Machine-learning estimates for materials that may not exist (not calculations)

compound; symmetry; method; valence-band density-of-states effective mass [m_0]
Ba2F2OS2Zn2; I4/mmm; ML-r2SCAN meta-GGA; 3.55
BrLaS; Pnma; ML-r2SCAN+rVV10; 2.11
CoMn3O8Sr; Cm; ML-r2SCAN+U; 4.2
Hf2Mg3N6Ti; C2/m; ML-r2SCAN meta-GGA; 0.96
B5H5N9; P-1; ML-r2SCAN+rVV10; 6.3
LiSr2Ta3O10; P4/mmm; ML-r2SCAN meta-GGA; 5.1
BiNaCrSnO6; Pc; ML-r2SCAN+U; 4.3
Lu3MgCd2As3Se3; C2/c; ML-r2SCAN+rVV10; 0.56
DyLaO6Te; Cc; ML-r2SCAN meta-GGA; 9.4
F4LaOV; Fdd2; ML-r2SCAN+U; 14.7
AgCu3S2; Ibam; ML-r2SCAN meta-GGA; 0.95
Tl4I3F; Immm; ML-r2SCAN+rVV10; 0.76
PbS4Tl2U; P2/m; ML-r2SCAN+rVV10; 2.35
Br7Cs3Sr2; I4/mmm; ML-r2SCAN meta-GGA; 8.8
RbNaSeF6; P312; ML-r2SCAN meta-GGA; 20.1
AsNbO4; P-1; ML-r2SCAN+rVV10; 3.31
K3Nb2O8Pr; P-3m1; ML-r2SCAN meta-GGA; 12.2
Cr4Hf2MgPd2S16Sc2; R3; ML-r2SCAN meta-GGA; 3.44
CuISe2; P21/c; ML-r2SCAN+rVV10; 3.16
Ca3Cr3O34Ti10Zr; P1; ML-r2SCAN meta-GGA; 8.2
CdO12Sn9Sr2; Pmmn; ML-r2SCAN meta-GGA; 2.09
K2MgSe2; Immm; ML-r2SCAN+rVV10; 3.23
YTiSi2O7; C2; ML-r2SCAN+U; 17.9
S3Sc2; Pnma; ML-r2SCAN meta-GGA; 0.84